Learned estimates of DFT results for known or invented materials (not simulated directly)

Q: What does an ML model of the study of a defect (r2SCAN, against HSE06's band edges) give for a substitutional Si impurity at the O site (Si_O) in NbTl3O4 [Pmn21, No. 31] (remark: further charges may be stable)?
A: The energy of formation of the defect with the Fermi energy at the gap centre, in the growth limit that favours it is 5.6 eV.

Task: estimate the ML-r2SCAN result for C12H17N3O2S [Pc] (temperature: 300).
Answer: mean κ_lat at 300 K with no phonon–isotope scattering (r2SCAN phonon BTE) 1.2 W/m·K

Q: What does ML-r2SCAN+rVV10 with HSE06 band edges give for Rh(111) on Mg-terminated KMgF3(001)?
A: The φ_Bn is 5.0 eV.

Task: estimate the ML-r2SCAN+rVV10 result for RbZr2RhSe7 [P212121].
Answer: estimated energy band gap 0.9 eV

Q: What does ML-r2SCAN+rVV10 give for NaH3P2O6(010) surface [P-1, No. 2]?
A: The ionisation energy is 7.6 eV.

Q: What does ML-r2SCAN+rVV10 give for CdY3Sb2S2(11-20) surface [P63mc, No. 186]?
A: The specific surface energy is 0.9 J m-2.

Q: What does ML-r2SCAN give for Pd2NiBiTe3 [P3m1, No. 156]?
A: The bulk elastic modulus is 67 GPa.

Task: estimate the ML-r2SCAN+rVV10 result for δ-NbN(100) on cubic Si(110), coincidence cell 2 (remark: this method failed a lab check).
Answer: interfacial work of separation 1.9 J m-2

Q: What does ML-HSE06 give for antisite Pb on the S sublattice (Pb_S) in Pb3TiLi2S6 [Fm-3m, No. 225] (remark: further charges may be stable)?
A: The E(+1/0) - E_VBM is 0.9 eV.

Task: estimate the ML-r2SCAN+rVV10 result for Zr5N2(311) surface [C2/c, No. 15].
Answer: electron work function 3.4 eV

Q: What does ML-r2SCAN+rVV10 with HSE06 band edges give for Fm-3m Xe(100) on Pmn21 AgCu2PS4(010)?
A: The E_v(Xe) - E_v(AgCu2PS4) is -2.2 eV.

Q: What does ML-r2SCAN give for MnHfB4 [P6/mmm, No. 191]?
A: The unscreened plasma frequency ω_p from the r²SCAN functional is 3.9 eV.

Task: estimate the ML-r2SCAN result for Co63Hf21Si10B6 metallic glass (remark: a learned potential made the glass; the modulus is about 15% above a fully relaxed glass's).
Answer: elastic modulus (E) 153 GPa

Task: estimate the ML-r2SCAN result for an isolated Ag impurity in Ir [Fm-3m, No. 225].
Answer: dissolution energy from the elemental solute 1.6 eV

Task: estimate the ML-r2SCAN+rVV10 result for Hg2Ag4Pm2Ge2S11 [P4/nmm, No. 129].
Answer: bulk elastic modulus 60 GPa

Task: estimate the ML-r2SCAN result for Zn6K3CsF16 [R3, No. 146].
Answer: static ε_r 9

Task: estimate the ML-r2SCAN result for In3V4Pa [I4mm, No. 107].
Answer: enthalpy of formation -0.1 eV/atom

Q: What does ML-r2SCAN give for Mo3Sr on top of a-HfO2 (remark: a learned potential made the glass; this method failed a lab check)?
A: The metal gate effective work function is 3.3 eV.

Task: estimate the ML-r2SCAN and HSE06 result for MoRuNiO6 [P42nm, No. 102].
Answer: static ε_r 35

Task: estimate the ML-r2SCAN result for Zn3CuY2 [Pmm2, No. 25].
Answer: estimated energy band gap 0.0 eV

Q: What does ML-r2SCAN+rVV10 give for amorphous 80La2O3–20Lu2O3 (mol%) (remark: a learned potential made the glass)?
A: The elastic modulus (E) is 81 GPa.

Q: What does ML-r2SCAN+rVV10 give for amorphous 49GeO2–44ZnO–7PbO (mol%) (remark: a learned potential made the glass)?
A: The elastic modulus (E) is 69 GPa.

Q: What does ML-HSE06 give for a substitutional Pt impurity at the In site (Pt_In) in In8As7P [F-43m, No. 216] (remark: further charges may be stable)?
A: The E(0/-1) - E_VBM is 0.5 eV.

Q: What does ML-HSE06 + spin-orbit coupling give for the MgSTe (Te content 6.25%)–AlGaP (Al content 31.25%) heterointerface on GaP(001) (remark: this method failed a lab check)?
A: The E_v(MgS0.9375Te0.0625) - E_v(Al0.3125Ga0.6875P) is -1.0 eV.